These calculated values have been blurred a little, so none is exact

polar orthorhombic HfO2 (space group Pca21), V_Hf vacancy paired with a missing O atom by approximate HSE06 (remark: the host may rearrange around v_Hf–v_O(0)) => energy of the 0/-2 transition above the valence band top 1.27 eV